Learned estimates of DFT results (not simulated directly)

amorphous Ga17Sb14Ta69 | ML-DFT-r2SCAN (remark: a learned potential made the glass) | total dielectric constant (electronic + ionic): 19.3
cubic LaPb$_3$(100) contact to orthorhombic GaO$_2$H(100) | ML-r2SCAN+rVV10 with HSE06 band edges (remark: this method failed a lab check) | n-type barrier height: 0.42 eV
YInS$_2$ (P6$_3$/mmc, no. 194) | ML-r2SCAN+rVV10 | estimated energy gap: 1.24 eV
Mg$_2$SnSe$_4$ (Cmmm, no. 65), V$_\text{Se}$ migration, ion charge: 1, path: the easiest | ML-r2SCAN+rVV10 on a learned potential's paths | migration energy barrier: 1.13 eV
monolayer GaSe on Sb(01-12) | ML-r2SCAN+rVV10 with HSE06 band edges (remark: this method failed a lab check) | n-type barrier height: 0.86 eV
amorphous Co$_{33}$Fe$_{48}$Zr$_{19}$ | ML-DFT-r2SCAN (remark: a learned potential made the glass) | ρ: 7.78 g/cm³
film of PbFCl-type NdOCl(001) on tetragonal BAsO$_4$(100) | ML-r2SCAN+rVV10 with HSE06 band edges (remark: 4f levels left out) | valence band offset (NdOCl relative to BAsO$_4$): 3.74 eV
Ba$_2$Sr$_6$IrPt$_3$ (P6$_3$/mmc, no. 194) | ML-DFT-r2SCAN | resistivity ρ at 300 K: 47 micro-ohm cm
Cd(0001) on Y$_2$Si$_2$O$_7$(110) | ML-r2SCAN+rVV10 (remark: this method failed a lab check) | interface separation energy: 0.55 J m⁻²
film of tetragonal CsAgO(110) on cubic GaN(100), coincidence cell 2 | ML-r2SCAN+rVV10 with HSE06 band edges | valence band offset (CsAgO relative to GaN): -0.89 eV
ordered Li$_{0.125}$K$_{0.875}$Ba$_2$ScO$_4$ (I4/mmm, no. 139), (110) facet | ML-DFT-r2SCAN | γ$_{surf}$: 0.75 J m⁻²
Na$_6$Ba$_2$SrTe$_6$ (R$\bar{3}$, no. 148) | ML-DFT-PBEsol | K$_0$: 24.2 GPa
Th$_4$Cr$_2$Sm$_2$Si$_6$CSe$_2$ (I4/mmm, no. 139), (001) facet | ML-DFT-r2SCAN | electron work function: 3.91 eV
PtCoO$_2$ deposited on GaN(000$\bar{1}$) | ML-r2SCAN with HSE06 band edges (remark: this method failed a lab check) | n-type barrier height: 1.47 eV
Pt$_3$Mo/a-HfO$_2$ gate stack, with 7 interfacial O atoms per nm² | ML-DFT-r2SCAN (remark: a learned potential made the glass; this method failed a lab check) | effective workfunction Φ$_{eff}$: 5.77 eV
Ca$_2$La$_6$In$_3$Co$_5$O$_{23}$ (I$\bar{4}$, no. 82) | ML-r2SCAN+U and HSE06 | static dielectric constant: 28.8